Machine-learning estimates, not calculations

Compound & Space group & System & Functional & Remark & Result \\
\hline
α-quartz SiO2 & - & O interstitial and the Na_i defect side by side & ML-HSE06 & shallow levels aren't counted & (0/-1) level measured from the valence band maximum 3.26 eV \\
HfO2 & Pca21 & nearest-neighbor pair of a Cr_i interstitial and substitutional C on the Hf sublattice & estimated HSE06 & shallow levels aren't counted & ε(+1/0) above the valence band maximum 3.54 eV \\
C & Fd-3m & tin replacing a carbon atom next to interstitial nitrogen & surrogate HSE06 & shallow levels aren't counted & 0/-1 level, VBM-referenced 3.13 eV \\
3C-SiC & - & Sc on C's site next to interstitial F & ML-estimated HSE06 & shallow levels aren't counted & position of the +1/0 level above the VBM 0.92 eV \\